Learned estimates of DFT results for real and hypothetical materials (not calculations):

[ML-r²SCAN+rVV10] Y8SiTe4Se3 (R-3m): bandwidth of hyperbolic dispersion = 0.405 eV
[ML-r²SCAN+rVV10] Ag(001) in contact with lithium niobate-type LiNbO3(11−20): vertical distance across the interface = 2.09 angstrom